To the reader: each result here is what a machine-learned model estimates the named functional would give, not a calculation or measurement. Some random noise has been added.

Estimated pair dissociation energy (energy needed to split the neutral pair into isolated neutral defects) for the first-neighbour pair formed by the Sc_Ga substitutional defect and one Fe atom in an interstitial position in zinc-blende GaSb (ML-predicted HSE06): about 2.3 eV.
Property: relaxed work of separation; system: an overlayer of Pt(001) on baddeleyite-type HfO2(-111) with a sheet density of 1.3e15 S atoms per cm² at the buried interface (remark: this method failed a lab check: a work of adhesion's change between two substrates); ML-predicted r2SCAN+rVV10 value: 0.39 J/m2.
Q: What is the ML-predicted HSE06 binding energy for the first-neighbour pair formed by a substitutional Sc atom and an interstitial Ti atom in Si (remark: all defects neutral)? A: 2.3 eV.
As for a single F interstitial directly beside one Sb atom in place of a host O atom in Si2N2O, the binding energy (cost of moving the two defects far apart, all species neutral) with ML-predicted HSE06 comes out at 1.9 eV.
The value we adopt for the ML-predicted HSE06 pair stabilization energy (energy saved by combining two neutral defects into a neutral complex) of substitutional Cd on the B site and interstitial F on neighbouring sites in zinc-blende BAs is 1.11 eV.
The table lists the ML-predicted r2SCAN interfacial segregation energy (energy at the preferred interface site, taking the semiconductor interior as zero) for the Na (bcc)/Ge(111) interface with one Al atom in an interstitial position (remark: an idealized interface) as about -3.1 eV.
The ML-predicted HSE06 prediction for the binding energy (drop in energy from two distant neutral defects to one neutral pair) of the 1NN complex of Hf on the Ti sublattice with P occupying one O site in rutile TiO2 is -0.7 eV.
In this work, the pairing energy (isolated neutral defects minus neutral pair, positive if bound) for the first-neighbour pair formed by P substituting for O and the Cr interstitial in rutile SnO2 at the ML-predicted HSE06 level is 3.1 eV.
At the ML-predicted HSE06 level, the defect-defect binding energy for one Ag atom in place of a host Si atom and a single Pt atom replacing Si in adjacent positions in the SiGe, ordered as zinc blende (the real alloy is random) lattice (remark: all defects neutral) is about 0.5 eV.
Our ML-predicted HSE06 estimate of the binding energy (drop in energy from two distant neutral defects to one neutral pair) for the nearest-neighbour configuration of Mo occupying one W site and a single Bi atom replacing S in WS2 (P63/mmc) is 0.5 eV.
This section concerns Sb on a host lattice site located at the Si(111)/Cu boundary (remark: an idealized interface), whose interface segregation energy (lowest-energy interface site minus semiconductor bulk site) in ML-predicted r2SCAN is -1.01 eV.
Here the segregation energy for substitutional P on the Si site at the junction of alpha-FeSi2 and SiGe(001) (remark: an idealized interface) is given by ML-predicted r2SCAN as -1.01 eV.
The ML-predicted HSE06 prediction for the binding energy (neutral pair relative to its separate neutral parts, positive if bound) of a single Ba atom replacing Zn in the first coordination shell of In at a site normally held by Zn in zinc-blende ZnSe is about 0.64 eV.
For one Sb atom in place of a host Si atom where OsO2 (relaxed from COD 9007542) meets SiGe(001) (remark: an idealized interface), the ML-predicted r2SCAN interface segregation energy (referenced to the dopant inside the semiconductor, negative if the best interface site attracts it) is about -1.0 eV.
Estimated relaxed work of separation for the Ta(110)/TiSi2(010) (C54 structure) junction incorporating 5.9e14 H atoms per square centimetre (remark: not checked against measurements) (ML-predicted r2SCAN): 3.4 J/m2.
ML-predicted HSE06 puts the binding energy (drop in energy from two distant neutral defects to one neutral pair) for the B_i defect and a single B atom replacing Zn on neighbouring sites in zinc-blende ZnTe at 2.4 eV.
Based on ML-predicted r2SCAN, the work of adhesion (energy per area to part the interface into relaxed surfaces, leaving the impurity where the energy is lower) for TiN(001) in contact with tetragonal zirconia-type HfO2(101) across an interface containing 6.7e14 atoms/cm² of N (remark: not checked against measurements) is estimated at 0.9 J/m².
